trigonal Ta5HgPt2Se7 in P-3m1, trigonal was studied in ML-r²SCAN, where its plasma frequency equals 2.33 eV.
YGeMoO6 in P42nm (at 300 K) was studied in ML-r2SCAN+U, where its isotopically pure lattice thermal conductivity equals 7.1 W/(m K).
The (130) surface of Mg2RhB6 in Pbam was studied in ML-r²SCAN, where its surface energy equals 2.07 J/m2.
Within ML-r2SCAN+rVV10, a-Ta24.7La5.4O69.9 (remark: a learned potential made the glass) is found to have a formation energy of -3.18 eV/atom.
Within ML-r2SCAN+rVV10 with HSE06 band edges, a La_Mn center in hexagonal KMnP in P6_3/mmc, hexagonal (defect formation energy minimized over growth conditions) (remark: further charges may be stable) is found to have a formation energy with Fermi level in mid gap of 2.19 eV.
Within ML-HSE06, BaPbS3 in Pnma is found to have an electronic permittivity of 8.1.
Within an ML model of a dielectric-dependent hybrid + spin-orbit coupling, the Bi0.5La0.5ScO3/BaSnO3 interface, (001) orientation, at the in-plane lattice constant of PbHfO3 (remark: this method failed a lab check) is found to have a hole barrier from the first layer into the second of 1.31 eV.
monoclinic Zr3H15C3NCl2 in Cm, monoclinic was studied in ML-r2SCAN+rVV10, where its hole mass equals 2.91 m_e.
a film of face-centered cubic Al(100) on tetragonal MnO2(100) was studied in ML-r2SCAN+rVV10 with HSE06 band edges (remark: this method failed a lab check), where its electron barrier equals 0.13 eV.
Within ML-r²SCAN, orthorhombic K2NaAlO3 in Cmme, orthorhombic (remark: without LO-TO splitting) is found to have a highest zone-center phonon frequency of 783 cm-1.
Within ML-r²SCAN, tetragonal Ni6CuInN2 in P4/mmm, tetragonal is found to have a bulk modulus of 213 GPa.
Within ML-r²SCAN, monoclinic Cu2Ta4O11 in P2_1/c, monoclinic is found to have a mean linear thermal expansion at 300 K of 4.8 ppm/K.
Na3CrFe6CoAs7 in C2 was studied in ML-r²SCAN, where its formation energy equals -0.27 eV/atom.
Within ML-r2SCAN+rVV10, amorphous Ti60Si24Nb16 oxide (remark: a learned potential made the glass) is found to have a Young's modulus of 91 GPa.
Within ML-r2SCAN+rVV10, orthorhombic Ba3CdAgPb4 in Pca2_1, orthorhombic is found to have a plasma frequency of 2.15 eV.
Within ML-r2SCAN+rVV10, SrPtAl in P-6m2 is found to have a shear modulus of 18.9 GPa.